Estimates, from a fitted model

Each compound, then its ML-estimated bulk modulus [GPa]
Zn0.07Be0.93Te = 64
SrDy2Cr2O7 = 175
Ba2YbBi2 (P-3m1) = 30.7
AlP4H10 = 8.4
NaMg2MnF7 = 79
KYO2 = 85
NdTiO7Cl = 66
Ni3Sn5 = 106
Rb2Bi(Cl2O)2 = 13.1
Sr2CaCu2(EuO4)2 = 116
B1 cerium monocarbide = 92
Sr2EuSe3 = 47.3
Gd4Se5S2 = 72
Ti0.8Y0.2As = 105
Ge2Pd = 118
Ru2HgS6 = 103
Ti3In = 106
Sr5F8 = 62
Nd1.88Tm0.12O3 = 137
K2Cr2VHO10 = 25.9
Mg7O12Pr = 140
TmCoTa5 = 167
Ca3Sc2Al2Ge3O15 = 136
FeH2SeO5 = 45.0
NdRhSi = 110
SbTePS2 = 23.7
MnC2SeO4 = 26.0
GdC10 = 156
TmH = 71
Fe3Se4Cl = 29.0
Ti0.96Zr0.04N0.97 = 299
Sm0.25Nd0.75VO4 = 116